| compound | functional | remark | Young's modulus [GPa] |
|---|---|---|---|
| amorphous Fe0.9B0.08Zr0.02 | ML-r²SCAN | a learned potential made the glass; the modulus is about 15% above a fully relaxed glass's | 148 |